Please note that all values here are machine-learned estimates of the indicated method's results, not actual calculations or measurements. Some random noise has been added.

The impurity-modified work of separation obtained with ML-predicted r2SCAN+rVV10 for Tl(0001) deposited over Cl at 8.9 atoms per nm² on B-terminated W2B(001) (CuAl2 structure) (remark: this method has passed no lab check, and failed one on pairs that react) is about 0.4 J m-2.
Property: binding energy (positive if they attract) (between neutral defects); system: the N–Cu complex (Nᵢ–Cuᵢ) in cubic In₂O₃; ML-predicted HSE06 value: 2.2 eV.
Here the relaxed separation energy per unit area for NaCl(110) (rock salt structure) covered first with S at a dose of 3.0e14 cm^-2 and then with Nb(110) (remark: this method failed a lab check: a work of adhesion's change between two substrates) is given by ML-predicted r2SCAN+rVV10 as 0.7 J m-2.
For an overlayer of Al3Sc(111) on TiSi2(010) (C49 structure) with 10.6 Mn atoms per square nanometre at the buried interface (remark: this method has passed no lab check, and failed one on pairs that react), we find the ML-predicted r2SCAN+rVV10 relaxed separation work (lower of the values for leaving the impurity on the film or on the substrate) to be 3.0 J m-2.
The E_b for neutral defects (isolated defects minus complex) for a pair made of an aluminum-on-germanium substitution and a lithium-on-germanium substitution (AlGe–LiGe) in zincblende SiGe (an ordered alloy), according to ML-predicted HSE06, is 0.56 eV.
Within the ML-predicted HSE06 approximation, the binding energy for neutral pair from neutral constituents (positive = bound) for the chlorine-aluminum pair (Cl_i–Al_i) in silicon takes the value about 0.7 eV.
The pair binding energy (neutral pair from neutral constituents, > 0 is attractive) for the (H_i + Co_Cu) complex in cuprite Cu2O, according to ML-predicted HSE06, is 1.9 eV.
